Approximate values: calculated results with some random noise added.

Question: For a vacancy of O next to a vacancy of Sc in cubic Sc2O3 (Ia-3), what is the ε(1−/2−) − Ev in approximate PBE0? Answer: 4.98 eV.
The approximate r2SCAN number for the ε(3+/1+) − Ev of Al on Zn's site next to a vacancy of O in InGaZnO4 (P2/m, an ordered alloy) is 1.55 eV.
The value we adopt for the approximate r2SCAN ε(0/2−) − Ev of the vacancy–H complex (V_N–H_i) in β-silicon nitride (remark: the host may rearrange around v_N–H_i(0)) is about 3.6 eV.
The ε(1−/3−) − Ev for the Mg–N complex (MgHf–NO) in HZO (Pc, long-range-ordered alloy), according to approximate HSE06, is 2.0 eV.
Based on approximate PBE0, the ε(0/2−) − Ev for O at an interstitial site (O_i) in β-silicon nitride (remark: the host may rearrange around O_i(-2)) is estimated at about 2.7 eV.
Method: approximate r2SCAN; property: ε(1+/0) − Ev; structure: Mg on B's site next to a vacancy of N in h-BN (P63/mmc); value: 0.3 eV.
Within the approximate PBE0 approximation, the ε(4+/3+) − Ev for the Mo–Zr complex (MoIn–ZrIn) in bixbyite indium sesquioxide (Ia-3) takes the value about 1.37 eV.
Based on approximate HSE06, the ε(4+/3+) − Ev for the B–C complex (BGa–CN) in wurtzite gallium(III) nitride (remark: B_Ga–C_N(+4) has rearranged away from the named sites; B_Ga–C_N(+3) has rearranged away from the named sites) is estimated at about 0.05 eV.
We consider the N–Si complex (NO–SiHf) in HZO (Pc, long-range-ordered alloy) (remark: N_O–Si_Hf(+4) has rearranged away from the named sites), for which the approximate r2SCAN ε(4+/3+) − Ev is about 1.48 eV.
The table lists the approximate r2SCAN ε(1+/0) − Ev for the Sn–vacancy complex (SnGe–VSi) in zinc-blende GeSi (long-range-ordered alloy) as 0.32 eV.
The ε(2−/3−) − Ev for the Mg–vacancy complex (MgSi–VSi) in 4H-silicon carbide (remark: Mg_Si–v_Si(-2) can rearrange into a lower defect; Mg_Si–v_Si(-3) can rearrange into a lower defect; Mg_Si–v_Si can rearrange into a lower defect), according to approximate r2SCAN, is 1.43 eV.
Based on approximate r2SCAN, the ε(0/2−) − Ev for a vacancy on the O sublattice (VO) in wurtzite beryllia (P6_3mc) is estimated at about 7.62 eV.
With the approximate HSE06 functional, the ε(3−/4−) − Ev for the Ca–vacancy complex (CaGa–VGa) in β-gallia (C2/m) (remark: Ca_Ga–v_Ga(-3) may not be converged; Ca_Ga–v_Ga(-4) may not be converged; Ca_Ga–v_Ga can rearrange into a lower defect) works out to about 2.3 eV.
Entry for the C–K complex (C_O–K_i) in α-quartz silicon dioxide (P3_221) (remark: C_O–K_i(+2) may not be converged): approximate HSE06 ε(2+/1+) − Ev = about 1.63 eV.
Checked the approximate HSE06 ε(1+/0) − Ev for Zn on In's site in bixbyite In2O3 (Ia-3) (remark: the host may rearrange around Zn_In(+1)) and got 0.71 eV.
The approximate r2SCAN ε(0/1−) − Ev for the W–O complex (W_Hf–O_i) in monoclinic hafnium dioxide is about 3.23 eV.
